# Surrogate-model predictions for possibly hypothetical materials

According to ML-r2SCAN meta-GGA, TiAl5 (space group F-43m) has a ΔHf of -0.14 eV atom⁻¹.

At the ML-RPBE level, FePtAl (001) (space group Cmcm) shows a work function φ of 4.55 eV.

At the ML-r2SCAN+rVV10 with HSE06 band edges level, a film of Nb2GaC(10-10) on BeF2(10-10) (remark: this method failed a lab check) shows a barrier height ΦBn of 3.35 eV.

According to ML-r2SCAN+rVV10, V2Cd8Te15Se (space group F-43m) has a hole effective mass mp* of 1.16 m_0.

At the ML-r2SCAN+rVV10 level, Ca3CdZnAs2Se2 (space group R-3m) shows a rigidity modulus of 37.5 GPa.

At the ML-r2SCAN+rVV10 with HSE06 band edges level, monolayer ZrSe2 on Mg(10-10) (remark: this method failed a lab check) shows a barrier height ΦBn of 0.21 eV.

At the ML-HSE06 hybrid DFT level, ordered GaAs0.5P0.5 (11-20) (space group R3m) (from the bulk band edges) shows an ionisation energy of 5.40 eV.

At the ML-r2SCAN+rVV10 level, a neutral missing O atom (VO) in Sn2O4Se (space group P-3m1) (O-rich limit) shows a formation energy E_f of 2.67 eV.

According to an ML model of the study of adsorption in HSE06 (starting from r2SCAN's structures), Cu2InSiTe2Se2 (100) (space group C2) has an adsorption energy E_ads of S at the HSE06 level of 0.64 eV.

At the ML-r2SCAN meta-GGA level, RaHo2PdO5 (221) (space group P4/mbm) (from the bulk band edges) (remark: 4f levels left out) shows an ionisation energy of 4.39 eV.

At the ML-r2SCAN+rVV10 level, the VN(100)/MgPd(111) interface (remark: this method failed a lab check) shows a W_sep of 1.81 J/m2.

According to ML-r2SCAN meta-GGA, Np5Ir2Ru (space group P21) has a bulk elastic modulus of 97 GPa.